Machine-learning estimates, not calculations

ML-estimated HSE06 gives the cobalt–fluorine complex (Co_i–F_i) in monoclinic InGaZnO4 (indium gallium zinc oxide) (P2/m) (long-range-ordered alloy) a binding energy (positive if they attract) (between neutral defects) of 2.79 eV.